ML estimates for materials that may not exist (not first-principles results).

* ordered Sr0.25Ca0.75O (I4_1md, #109): ML-r²SCAN energy of formation -3.1 eV/atom
* Sr3Be2Al4N2O8 (P1): ML-r²SCAN energy of formation -2.8 eV/atom